Machine-learning estimates, not calculations

According to ML-predicted HSE, a nearest-neighbor Sn_{C}–B_{C} pair in 4H-SiC has a binding energy Eb (energy released on pairing) for (B_{C}–Sn_{C})^{1-} formed from B_{C}^{1-} + Sn_{C}^{0} of 0.12 eV.
According to ML-predicted HSE, a nearest-neighbor Si_{Hf}–Sc_{Hf} pair in monoclinic HfO2 (space group No. 14) has a binding energy Eb (energy released on pairing) for (Sc_{Hf}–Si_{Hf})^{1-} formed from Sc_{Hf}^{1-} + Si_{Hf}^{0} of 0.25 eV.